{"compound": "YTa3O9", "space_group": "P21/m", "method": "ML-r²SCAN", "conduction-band effective mass [m_e]": 1.10}
{"compound": "Re2NbPd3", "space_group": "Pmma", "system": "(111) surface", "method": "ML-r²SCAN", "work function Φ [eV]": 4.63}